Calculated results with some random noise added

- beta-gallium sesquioxide, pair made of lithium at an interstitial site and a substitutional aluminum impurity at the gallium site (Li_i–Al_Ga): approximate HSE binding energy (> 0 is attractive) for neutral pair from neutral constituents 0.48 eV